Rough figures, taken from calculations and perturbed at random

A complex of Si on the Hf site and Si on the Hf site in ZrHfO4 (space group No. 7) (an ordered alloy) was studied in approximate HSE06, where its binding energy Eb (positive if bound) for Si_Hf^× + Si_Hf^× → (Si_Hf-Si_Hf)^× equals 0.85 eV. Within approximate HSE06, a complex of a vacancy on the O sublattice and Si on the Hf site in baddeleyite-type HfO2 is found to have an ε(−1/−2) − Ev of 4.59 eV.